These calculated values have been blurred a little, so none is exact

| Formula | Case | Theory | Binding energy of the complex (energy cost of separating the pair) for V_Be^{-} + V_O^{2+} -> (V_Be–V_O)^{+} [eV] |
|---|---|---|---|
| wurtzite beryllia | V_O-V_Be pair | approximate HSE06 | 2.83 |